the Zn₀.₁₂₅Mg₀.₈₇₅S₀.₃₁₂₅Se₀.₆₈₇₅/Al₀.₅₆₂₅In₀.₄₃₇₅As heterojunction on GaP(001) was studied in ML-HSE06 + SOC (remark: this method failed a lab check), where its Ec(second layer) - Ec(first layer) equals -0.14 eV.
the ZnTe₀.₆₈₇₅S₀.₃₁₂₅/Ga₀.₆₂₅Al₀.₃₇₅As heterojunction on GaAs(110) was studied in ML-HSE06 + SOC (remark: this method failed a lab check), where its Ec(second layer) - Ec(first layer) equals -0.04 eV.
Al0.25Ga0.75N/Mg0.1875Zn0.8125O on GaN(0001) was studied in ML-HSE06 + SOC (remark: this method failed a lab check), where its Ec(second layer) - Ec(first layer) equals -0.42 eV.
the Al₀.₅In₀.₅As/ZnTe₀.₆₈₇₅S₀.₃₁₂₅ heterojunction on InP(001) was studied in ML-HSE06 + SOC (remark: this method failed a lab check), where its Ec(second layer) - Ec(first layer) equals 0.37 eV.